Estimates for ideal, clean interfaces

hexagonal NbB2 (0001) on hexagonal SrAs (10-10) by ML-estimated r2SCAN+rVV10 (remark: this method failed a lab check: work of separation) => work of separation 2.44 J/m²
Cmcm ZrSi2(021) on Fddd TiGe2(010) by ML-estimated r2SCAN+rVV10 => work of separation 2.14 J/m²
tetragonal CrO2 (100) on orthorhombic LaYO3 (100) by ML-estimated r2SCAN+rVV10 (remark: this method failed a lab check: work of separation) => work of separation 1.95 J/m²
cubic TiIr3 (110) on tetragonal TiAl3 (112) by ML-estimated r2SCAN+rVV10 => work of separation 4.88 J/m²
cubic CdS (110) on tetragonal CdSnP2 (110) by ML-estimated r2SCAN+rVV10 => work of separation 1.3 J/m²
hexagonal MnBi (10-10) on tetragonal Ba2ZnN2 (110) by ML-estimated r2SCAN+rVV10 (remark: this method failed a lab check: work of separation) => work of separation 0.8 J/m²
monoclinic CuAl (001) on rhombohedral Bi2Se3 (0001) by ML-estimated r2SCAN+rVV10 (remark: this method failed a lab check: work of separation) => work of separation 0.87 J/m²
hexagonal Zn (0001) on tetragonal ZnGeAs2 (110) by ML-estimated r2SCAN+rVV10 (remark: this method failed a lab check: work of separation) => work of separation 0.88 J/m²
TiAl3-type NbGa3 (101) on orthorhombic InI (010) by ML-estimated r2SCAN+rVV10 (remark: this method failed a lab check: work of separation) => work of separation 0.94 J/m²
AgMg (110) coating on W5Si3-type W5Si3 (101) by ML-estimated r2SCAN+rVV10 (remark: this method has passed no lab check, and failed one on pairs that react) => work of separation 2.51 J/m²
TiN (001) coating on M′-fergusonite-type YTaO4 (−111) by ML-estimated r2SCAN+rVV10 (remark: this method failed a lab check: a work of adhesion's change between two substrates) => work of separation 1.14 J/m²
orthorhombic K2Se3 (110) on rhombohedral SbI3 (0001) by ML-estimated r2SCAN+rVV10 => work of separation 0.23 J/m²
orthorhombic Fe3C (010) on cubic LaZn (110) by ML-estimated r2SCAN+rVV10 => work of separation 2.64 J/m²
V (110) coating on Ti-terminated aluminium diboride-type TiB2 (0001) by ML-estimated r2SCAN+rVV10 (remark: this method has passed no lab check, and failed one on pairs that react) => work of separation 4.86 J/m²
rhombohedral Bi3Se4 (0001) on cubic InAs (110) by ML-estimated r2SCAN+rVV10 (remark: this method failed a lab check: work of separation) => work of separation 0.23 J/m²
Pm-3m PdCu3(110) on Pnnm RuP2(001) by ML-estimated r2SCAN+rVV10 (remark: this method failed a lab check: work of separation) => work of separation 2.93 J/m²